{"compound": "Er on SiGe(110)", "method": "ML-r2SCAN", "areal energy density of the interface [J/m²]": -2.47}
{"compound": "HfSn/4H-SiC(0001) contact", "method": "ML-r2SCAN", "areal energy density of the interface [J/m²]": 1.36}
{"compound": "ScSe on InAlP2(001)", "method": "ML-r2SCAN", "areal energy density of the interface [J/m²]": -0.14}
{"compound": "Mg/AlN(000-1) contact", "method": "ML-r2SCAN", "areal energy density of the interface [J/m²]": 1.32}